compound & space group & system & functional & remark & result \\
\hline
InP & F$\bar{4}$3m & Mg$_\text{In}$ center, at the chemical potential limit most favorable to the defect & ML-r2SCAN with HSE06 band edges & further charges may be stable & defect formation enthalpy with the Fermi energy at midgap 0.46 eV \\
La3B2N5 & P21/c & S on N's site, in the growth that favours it most & ML-r2SCAN with HSE06 band edges & further charges may be stable & defect formation enthalpy with the Fermi energy at midgap 1.72 eV \\
AlOI & Pca21 & Ge on O's site & an ML model of the study of a defect (r2SCAN+rVV10, against HSE06's band edges) & further charges may be stable & E$_{form}$ (mid-gap Fermi level, growth conditions favoring the defect) 3.09 eV \\
AgCuCdSiSe$_4$ & I$\bar{4}$ & V$_\text{Cu}$ center, at the chemical potential limit most favorable to the defect & ML-r2SCAN+rVV10 with HSE06 band edges & further charges may be stable & defect formation enthalpy with the Fermi energy at midgap 0.14 eV \\
CdS$_2$ & Pa$\bar{3}$ & H$_\text{i}$ center, at the chemical potential limit most favorable to the defect & ML-r2SCAN with HSE06 band edges & further charges may be stable & defect formation enthalpy with the Fermi energy at midgap 0.98 eV \\
Nb$_2$SiTe$_4$ & P2$_1$/c & N$_\text{Te}$ center, at the chemical potential limit most favorable to the defect & ML-r2SCAN+rVV10 with HSE06 band edges & further charges may be stable & defect formation enthalpy with the Fermi energy at midgap 3.07 eV \\
ordered Ge$_{0.125}$Si$_{0.875}$ & P$\bar{4}$3m & N$_\text{i}$ center & an ML model of the study of a defect (r2SCAN, against HSE06's band edges) & further charges may be stable & E$_{form}$ (mid-gap Fermi level, growth conditions favoring the defect) 3.42 eV \\
ordered BeSiAs$_{0.5}$P$_{1.5}$ & C2 & Cl$_\text{i}$ center & an ML model of the study of a defect (r2SCAN, against HSE06's band edges) & further charges may be stable & E$_{form}$ (mid-gap Fermi level, growth conditions favoring the defect) 4.81 eV \\
SrZnNF & P4/nmm & N$_\text{F}$ center, at the chemical potential limit most favorable to the defect & ML-r2SCAN with HSE06 band edges & further charges may be stable & defect formation enthalpy with the Fermi energy at midgap 2.62 eV \\
K6InAg2BTe4Se9 & P-1 & Te vacancy, in the growth that favours it most & ML-r2SCAN+rVV10 with HSE06 band edges & further charges may be stable & defect formation enthalpy with the Fermi energy at midgap 0.70 eV \\
ZrAs$_2$O$_7$ & Pnnm & O$_\text{i}$ center, at the chemical potential limit most favorable to the defect & ML-r2SCAN with HSE06 band edges & further charges may be stable & defect formation enthalpy with the Fermi energy at midgap 2.68 eV \\
TiO2 & I41/amd & Nb on Ti's site, in the growth that favours it most & ML-r2SCAN with HSE06 band edges & further charges may be stable & defect formation enthalpy with the Fermi energy at midgap -1.01 eV \\